Estimates for ideal, clean interfaces

{"formula": "CrB (111) on an In (110) substrate", "xc": "estimated r2SCAN+rVV10", "work of separation W_sep [J m⁻²]": 2}
{"formula": "PdCoO2 (01-12) on a SrCN2 (11-20) substrate", "xc": "estimated r2SCAN+rVV10", "remark": "this method failed a lab check: work of separation", "work of separation W_sep [J m⁻²]": 1.4}
{"formula": "ScPt (110) on a cubic BN (110) substrate", "xc": "estimated r2SCAN+rVV10", "remark": "this method failed a lab check: work of separation", "work of separation W_sep [J m⁻²]": 1.3}
{"formula": "cubic NbN (100) on a P (010) substrate", "xc": "estimated r2SCAN+rVV10", "remark": "this method failed a lab check: work of separation", "work of separation W_sep [J m⁻²]": 1.1}
{"formula": "MgI2 (0001) on a Rb2PtS2 (001) substrate", "xc": "estimated r2SCAN+rVV10", "work of separation W_sep [J m⁻²]": 0.2}
{"formula": "TaS3 (10-1) on a MnF2 (100) substrate", "xc": "estimated r2SCAN+rVV10", "remark": "this method failed a lab check: work of separation", "work of separation W_sep [J m⁻²]": 0.4}
{"formula": "MgBr2 (0001) on a ScCl3 (0001) substrate", "xc": "estimated r2SCAN+rVV10", "work of separation W_sep [J m⁻²]": 0.2}
{"formula": "YMg (100) on a Ba3SnO (100) substrate", "xc": "estimated r2SCAN+rVV10", "work of separation W_sep [J m⁻²]": 1.7}
{"formula": "NbAs2 (10-1) on a hexagonal MoS2 (0001) substrate", "xc": "estimated r2SCAN+rVV10", "remark": "this method failed a lab check: work of separation", "work of separation W_sep [J m⁻²]": 0.3}
{"formula": "LuNiSb (110) on a Li2Se (110) substrate", "xc": "estimated r2SCAN+rVV10", "work of separation W_sep [J m⁻²]": 1.3}
{"formula": "Mo3Ga (111) on a SiO2 (110) (I-42d) substrate", "xc": "estimated r2SCAN+rVV10", "remark": "this method failed a lab check: work of separation", "work of separation W_sep [J m⁻²]": 2.4}
{"formula": "V(110) on MoO2(010) (tugarinovite structure)", "xc": "estimated r2SCAN+rVV10", "remark": "this method has passed no lab check, and failed one on pairs that react", "work of separation W_sep [J m⁻²]": 4.7}
{"formula": "Tl(0001) on W2B(101) (CuAl2 structure)", "xc": "estimated r2SCAN+rVV10", "remark": "this method has passed no lab check, and failed one on pairs that react", "work of separation W_sep [J m⁻²]": 2}
{"formula": "Rb3AuO (110) on a Li2Te (110) substrate", "xc": "estimated r2SCAN+rVV10", "work of separation W_sep [J m⁻²]": 0.6}
{"formula": "Gd3NbO7 (100) on a La2Zr2O7 (110) substrate", "xc": "estimated r2SCAN+rVV10", "work of separation W_sep [J m⁻²]": 2.1}
{"formula": "Ag2O (110) on a Ca3AsN (100) substrate", "xc": "estimated r2SCAN+rVV10", "work of separation W_sep [J m⁻²]": 2.4}
{"formula": "Ru (0001) on a Ta2N (0001) substrate", "xc": "estimated r2SCAN+rVV10", "work of separation W_sep [J m⁻²]": 6.3}
{"formula": "HfSe3 (001) on a GdAlO3 (001) substrate", "xc": "estimated r2SCAN+rVV10", "work of separation W_sep [J m⁻²]": 0.6}
{"formula": "NiSb2 (010) on a K2S (110) substrate", "xc": "estimated r2SCAN+rVV10", "remark": "this method failed a lab check: work of separation", "work of separation W_sep [J m⁻²]": 0.8}
{"formula": "Hf2Si (101) on a WP2 (010) substrate", "xc": "estimated r2SCAN+rVV10", "work of separation W_sep [J m⁻²]": 3.5}
{"formula": "FePt (100) on a TaN (11-20) (P-62m) substrate", "xc": "estimated r2SCAN+rVV10", "work of separation W_sep [J m⁻²]": 2.9}
{"formula": "Ga (010) in contact with W5Si3 (101)", "xc": "estimated r2SCAN+rVV10", "remark": "this method has passed no lab check, and failed one on pairs that react", "work of separation W_sep [J m⁻²]": 3}
{"formula": "Pm-3m YAg(111) on Fd-3m C(111)", "xc": "estimated r2SCAN+rVV10", "remark": "this method failed a lab check: work of separation", "work of separation W_sep [J m⁻²]": 3.6}
{"formula": "LuMg (100) on a Ta (100) substrate", "xc": "estimated r2SCAN+rVV10", "work of separation W_sep [J m⁻²]": 2.9}